compound & symmetry & case & theory & remark & result \\
\hline
a-InAlSnOx (In:Al:Sn = 77:14:9) & - & - & ML-r²SCAN+rVV10 & a learned potential made the glass & ρ 6.45 g/cc \\
Na3LiTiMn6Si7 & P4/mmm & - & ML-r²SCAN & - & ΔEf -0.22 eV atom⁻¹ \\
Zr6AgTe2 & No. 189 & - & ML-r²SCAN & - & intrinsic resistivity at 300 K 80 micro-ohm cm \\
Dy2Hf4ZnGe3 & No. 157 & - & ML-HSE06 & 4f levels left out & predicted band gap 0.00 eV \\
Nb & Im-3m & dilute Pd solute & ML-r²SCAN & - & solution energy E_sol (elemental solute reference) -0.89 eV \\
ErW2O4Cl & No. 123 & at 300 kelvin & ML-r²SCAN & - & κL (isotopically pure) 9.2 W/m-K \\
CsHfVO5(011) surface & No. 33 & from the bulk band edges & ML-HSE06 & - & ionization potential 7.48 eV \\
W3Ba on amorphous HfO2 & - & - & ML-r²SCAN & a learned potential made the glass & work of separation with slabs frozen at the interface geometry 2.09 J m⁻² \\
Na3PaSe4 & No. 13 & - & ML-r²SCAN & - & hole effective mass mh* 2.14 m_e \\
TaC2 & P6/mmm & - & ML-r²SCAN & - & mean linear CTE at room temperature 6.0 10⁻⁶/K \\
VN(100) contact to single-layer WSi2N4 & - & - & ML-r²SCAN+rVV10 with HSE06 band edges & this method failed a lab check & n-type Schottky barrier 0.68 eV \\
a-Si–As–Se (22 at.% Si, 45 at.% As and 33 at.% Se) & - & - & ML-r²SCAN+rVV10 & a learned potential made the glass & energy of formation from the elements -0.11 eV atom⁻¹ \\
tellurium(VI) oxide & No. 14 & antimony incorporated on the tellurium sublattice (Sb_Te) & ML-HSE06 & further charges may be stable & (0/-) defect level above the top of the valence band 0.93 eV \\
Ca3Pd2Sb3 & No. 63 & - & ML-r²SCAN & - & predicted band gap 0.00 eV \\
Bi2Al4S9 & No. 55 & - & ML-HSE06 with spin-orbit coupling where it matters, over all directions & - & me* 0.54 m_e \\
interface of In0.3125Al0.6875As with Cd0.125Mg0.875Se grown on InP(001) & - & - & ML-HSE06 + SOC & this method failed a lab check & band offset VBM(In0.3125Al0.6875As) − VBM(Cd0.125Mg0.875Se) 1.44 eV \\
La2Au3InGa4 & No. 115 & - & ML-r²SCAN & - & predicted band gap 0.00 eV \\
orthorhombic bismuth chromite(121) surface & - & from the bulk band edges & ML-HSE06 & - & ionization potential 5.99 eV \\
NbTaAu(210) surface & No. 216 & - & ML-RPBE & - & ΔE_S (RPBE) -2.93 eV \\
Ni5GaSe2(110) surface & No. 139 & - & an ML model of the study of adsorption in HSE06+D4 (starting from r²SCAN+rVV10's structures) & - & adsorption energy ΔE_O calculated with HSE06+D4 1.27 eV \\
amorphous SiO2/HfO2 with a mixed-oxide dipole layer (50% Ag, 50% Zr) & - & - & ML-r²SCAN & a learned potential made the glass; this method failed a lab check; the HfO2 is largely crystalline & threshold voltage shift -0.677 V \\
C18H13PO4 & P-1 & - & ML-r²SCAN+rVV10 & - & hole effective mass mh* 10.1 m_e \\
N dissolved in Cu at 450 K & - & - & ML-r²SCAN & - & grain boundary segregation free energy -0.66 eV \\
P63/mmc C(0001) on P-42m AgIn5Se8(001) & - & - & ML-r²SCAN+rVV10 with HSE06 band edges & this method failed a lab check & n-type Schottky barrier -0.08 eV \\
chromic anhydride(10-10) surface & No. 176 & - & ML-r²SCAN+U+rVV10 & - & ionization potential 8.75 eV \\
Ba3Na8Hg4O12(100) surface & No. 125 & - & ML-r²SCAN & - & OH adsorption energy (r2SCAN) 0.63 eV \\
PdHfO4 & No. 31 & - & ML-r²SCAN, quasi-harmonic to first order & - & mean linear thermal expansion coefficient at room temperature from r2SCAN 4.1 10⁻⁶/K \\
Sr3Zn7As4(100) surface & No. 12 & - & ML-r²SCAN & - & surface energy per unit area 0.68 J m⁻² \\
Nb(110) deposited on CaSnO3(001) (orthorhombic perovskite structure) & - & - & ML-r²SCAN+rVV10 & this method failed a lab check & work of interfacial separation per unit area 3.71 J m⁻² \\
SrTi5O11 & No. 152 & oxygen interstitial (O_i) & ML-DD-RSH-CAM & further charges may be stable & (+/0) defect level above the top of the valence band 2.20 eV \\
SrSnO3/SrHf0.25Sn0.75O3 on SrTiO3(001) & - & - & an ML model of a dielectric-dependent hybrid + SOC & this method failed a lab check & band offset VBM(SrSnO3) − VBM(SrHf0.25Sn0.75O3) -0.02 eV \\
Ca4Sb2O & No. 139 & holmium incorporated on the antimony sublattice (Ho_Sb), at the chemical potential limit most favorable to the defect & ML-r²SCAN+rVV10 with HSE06 band edges & further charges may be stable & midgap formation energy 2.67 eV \\